Machine-learning estimates for known or invented materials:

1. monoclinic Ba₂Pd₃Se₅ (barium palladium selenide) (space group #8), (111̄) surface plane, from the bulk band edges: ML-HSE06 E_vac − E_VBM 5.0 eV